Estimates from a network trained on simulations for possibly hypothetical materials

Calculations on KSb₂B₆N₆ (P3̄1m) with ML-DFT-r2SCAN yield an estimated bandgap energy of 0.00 eV.

With ML-DFT-r2SCAN, we obtain for NaGaAs₂S₅ (P1) an estimated bandgap energy of 1.98 eV.